{"formula": "Re3Sc13", "sg": "Amm2", "case": "(122) surface", "xc": "ML-r²SCAN", "specific surface energy [J/m²]": 1.4}